Estimated by a model fitted to DFT

4H-SiC (space group P63mc), Al on Si's site next to interstitial N; surrogate HSE06; binding energy with pair and constituents neutral: 1.83 eV
θ-Al2O3, La on Al's site next to interstitial Cu; estimated HSE06; pair binding energy at total charge +1: 0.31 eV
monoclinic HfO2 (space group P21/c), complex of substitutional Na on the Hf site and the Mn_i defect at nearest-neighbour separation; estimated HSE06 (remark: shallow levels aren't counted); +1/0 level relative to the VBM: 2.02 eV
β-Ga2O3, complex of substitutional Be on the Ga sublattice and a Mo atom occupying a Ga site; ML-predicted HSE06; binding energy at E_F = the conduction band's bottom: 0.09 eV
beta-Si3N4, Be substituting for Si as a nearest neighbour of Si on the N sublattice; surrogate HSE06; binding energy with the Fermi level at the conduction band's bottom: -0.83 eV
zinc-blende GaAs, complex of substitutional arsenic on the gallium sublattice and tungsten replacing a gallium atom; estimated HSE06 (remark: shallow levels aren't counted); +3/+2 level relative to the VBM: 0.17 eV
SiO2 (space group P3221), Lu migration by the interstitial mechanism, α-quartz, charge +3; estimated HSE06; hopping barrier for long-range diffusion: 0.67 eV
Si-I, arsenic in place of one silicon atom beside silver on the silicon site; ML-HSE06; charge-conserving binding energy for Ag_Si(-2) + As_Si(+1) → Ag_Si–As_Si(-1): 1.35 eV
hexagonal GaN, nearest-neighbour pair of a single Y atom replacing Ga and Li substituting for Ga; ML-HSE06 (remark: shallow levels aren't counted); (-1/-2) level measured from the valence band maximum: 1.25 eV
c-BN, V_N defect and a single Y atom replacing B side by side; ML-predicted HSE06; energy gain upon Y_B(0) + v_N(+3) → Y_B–v_N(+3): 3.54 eV
orthorhombic Si2N2O, Lu on Si's site next to a vacancy of O; surrogate HSE06 (remark: shallow levels aren't counted); thermodynamic 0/-1 level above the valence band: 2.75 eV
monoclinic ZrO2 (space group P21/c), first-neighbour pair formed by a vacant Zr site and the Sc-on-Zr substitution; surrogate HSE06; binding energy of the complex formed via Sc_Zr(-1) + v_Zr(0) → Sc_Zr–v_Zr(-1): 0.22 eV